# A fitted model's guesses for known or invented materials (not calculations)

Task: estimate the ML-r²SCAN result for CaScGe4N7 (P63mc) (remark: without LO-TO splitting).
Answer: ω_max(Γ) 888 1/cm

Q: What does ML-r2SCAN+rVV10 with HSE06 band edges give for CsCl-type LiTl (110)/hexagonal BeO (10-10) (remark: this method failed a lab check)?
A: The electron injection barrier is 4.56 eV.

Q: What does ML-r²SCAN give for amorphous SiO2/HfO2 with an oxide layer of 75% Sn and 25% Pr (remark: a learned potential made the glass; this method failed a lab check; the HfO2 is largely crystalline)?
A: The Vth shift is -0.182 V.

Q: What does an ML model of the study of adsorption in HSE06+D4 (starting from r2SCAN's structures) give for the (111) surface of PtAu7 (Fm-3m)?
A: The HSE06-D4 adsorption energy of CO is -1.57 eV.

Task: estimate the ML-r2SCAN+rVV10 result for AlCuAsTe (I2_12_12_1, No. 24).
Answer: E_form -0.28 eV/atom

Task: estimate the ML-r2SCAN with hybrid band edges result for the a-Si0.9Mg0.1O1.9/Si interface (remark: a learned potential made the glass; this method failed a lab check).
Answer: ΔEc (Si0.9Mg0.1O1.9 relative to Si) 2.89 eV

Q: What does ML-r2SCAN+rVV10 give for Ag2Se2O5 (Ima2, No. 46)?
A: The effective mass (holes) is 2.11 m₀.

Q: What does ML-r2SCAN with hybrid band edges give for the a-Ta0.6Y0.4O2.1/1L WSe2 interface (remark: a learned potential made the glass; this method failed a lab check)?
A: The ΔEc (Ta0.6Y0.4O2.1 relative to WSe2) is 1.08 eV.